Q: What does ML-HSE06 + SOC give for GaAs/Si0.21875Ge0.78125 on GaAs(110) (remark: this method failed a lab check)?
A: The conduction band discontinuity ΔE_c (positive if higher in Si0.21875Ge0.78125) is -0.02 eV.

Task: estimate the ML-HSE06 + SOC result for the interface of InxGa1−xAs (x = 0.75) with CdxMg1−xSe (x = 0.3125), (001) orientation, at the in-plane lattice constant of GaSb (remark: this method failed a lab check).
Answer: conduction band discontinuity ΔE_c (positive if higher in Cd0.3125Mg0.6875Se) 0.97 eV

Task: estimate the ML-HSE06 + SOC result for the interface of Zn0.5Cd0.5Se0.125Te0.875 with AlAs1−xSbx (x = 0.9375), (001) orientation, at the in-plane lattice constant of In0.5Ga0.5Sb (remark: this method failed a lab check).
Answer: conduction band discontinuity ΔE_c (positive if higher in AlAs0.0625Sb0.9375) 0.35 eV

Task: estimate the ML-HSE06 + SOC result for the interface of InxGa1−xAs (x = 0.375) with AlAs, (001) orientation, at the in-plane lattice constant of GaAs (remark: this method failed a lab check).
Answer: conduction band discontinuity ΔE_c (positive if higher in AlAs) 0.44 eV